Surrogate-model predictions for materials that may not exist (not first-principles results)

Crystal, Symmetry, Functional, Bulk modulus B0 [GPa]
Co6Be9Si2Ge, Imm2, ML-r2SCAN, 182